Q: What does ML-r²SCAN give for RbSr2IrO6 (P21/c)?
A: The heat of formation is -1.85 eV per atom.

Task: estimate the ML model of a learned potential result for amorphous Ta41Si36Y18Sc5 oxynitride with 33% N.
Answer: mass per unit volume 5.70 g/cm^3

Q: What does ML-r²SCAN give for amorphous Sb73Zn23Sn4 oxide (remark: a learned potential made the glass)?
A: The ε_s is 14.6.

Q: What does ML-r²SCAN give for tetragonal Ca2LaZn3 (P4/mmm)?
A: The B_0 is 40.3 GPa.

Q: What does ML-BEEF-vdW, on RPBE's structures give for hexagonal TiTaSnC(11-20) surface (P6_3mc)?
A: The N adsorption energy (BEEF-vdW) is -1.44 eV.

Task: estimate the ML-r²SCAN result for RaSr11V24O72 (Pm) (at 300 K).
Answer: lattice thermal conductivity κ_l in the absence of isotopic disorder 1.13 W/(m·K)

Q: What does ML-r²SCAN+rVV10 with HSE06 band edges give for a BaSrTi2O6(110) [perovskite (100)]/CdTe(111)B stack?
A: The valence band discontinuity ΔE_v (positive if higher in BaSrTi2O6) is -2.24 eV.

Task: estimate the ML-r²SCAN+rVV10 result for triclinic Zn6Cu7O5F16 (P1).
Answer: B_0 91 GPa

Q: What does ML-r²SCAN give for rhombohedral Cs2Ge7 (R-3m)?
A: The heat of formation is -0.10 eV per atom.

Task: estimate the ML-r²SCAN+rVV10 with HSE06 band edges result for the Pt(111)/1L-PdSe2 junction (remark: this method failed a lab check).
Answer: n-type barrier height 1.05 eV

Q: What does ML-r²SCAN+rVV10 give for C10H14Cl2Pb2S2Mn (P-1)?
A: The effective mass (holes) is 14.7 mₑ.

Q: What does ML-r²SCAN on a learned potential's paths give for interstitial molybdenum diffusion in tetragonal CaInFe3Mo (P4/mmm) (path: the easiest)?
A: The activation energy for migration is 0.72 eV.

Q: What does ML-r²SCAN0 give for cubic Zn2Ge3O8 (P4_332)?
A: The static dielectric constant κ is 8.9.

Q: What does ML-r²SCAN give for monoclinic TiSi11P16(101) surface (Pm)?
A: The surface formation energy is 0.77 J/m².

Task: estimate the ML-r²SCAN+rVV10 with HSE06 band edges result for Pt(111) on a BeSiN2(010) substrate (remark: this method failed a lab check).
Answer: n-type barrier height 3.95 eV

Task: estimate the ML-r²SCAN result for orthorhombic HfZn3(113) surface (Amm2).
Answer: electron work function 4.18 eV